Machine-learning estimates, not calculations

We ran estimated HSE06 on P_int with charge +1 in 4H-SiC and found that its energy barrier for diffusion (excluding formation) is 1.79 eV.